# Estimates from a network trained on simulations for real and hypothetical materials

Task: estimate the ML-DFT (r2SCAN) result for Y deposited on InAlAs₂(001).
Answer: interfacial energy -3.10 J m-2

Q: What does ML-DFT (r2SCAN) give for Hf₄CuSi₄ deposited on 3C-SiC(110)?
A: The interfacial energy is 2.17 J m-2.

Q: What does ML-DFT (r2SCAN) give for HfRu deposited on InP(110)?
A: The interfacial energy is 0.71 J m-2.

Task: estimate the ML-DFT (r2SCAN) result for MoB deposited on BAs(110).
Answer: interfacial energy 2.12 J m-2